Estimates from a network trained on simulations for materials that may not exist (not first-principles results).

Calculations on Mg6Mn3GaSn2 [I4/mmm, tetragonal] with ML-DFT (r2SCAN) yield a plasma frequency ωp of 3.92 eV.
Calculations on Mg2HfAl4Ga3 [P-4m2, tetragonal] with ML-DFT (r2SCAN) yield a plasma frequency ωp of 4.52 eV.
Calculations on Sc5Ge4 [Cmce, orthorhombic] with ML-DFT (r2SCAN) yield a plasma frequency ωp of 2.32 eV.
Calculations on Ti5TaRu4 [P4/mmm, tetragonal] with ML-DFT (r2SCAN) yield a plasma frequency ωp of 4.07 eV.
Calculations on RbPd2CrS4 [Ama2, orthorhombic] with ML-DFT (r2SCAN) yield a plasma frequency ωp of 1.34 eV.
With ML-DFT (r2SCAN), we obtain for Hf4In15Ag8 [I4/mmm, tetragonal] a plasma frequency ωp of 3.55 eV.
With ML-DFT (r2SCAN), we obtain for Ba2Rh4AgGa3 [P-4m2, tetragonal] a plasma frequency ωp of 2.98 eV.
With ML-r2SCAN+rVV10, we obtain for CoTaTe2 [P21/c, monoclinic] a plasma frequency ωp of 0.86 eV.